Surrogate-model predictions

Ba on Hf's site next to Fe on Hf's site in monoclinic HfO2 in P21/c was studied in ML-estimated HSE06, where its pair binding energy (Ba_Hf(-1) + Fe_Hf(-1) → Ba_Hf–Fe_Hf(-2)) equals 0.85 eV.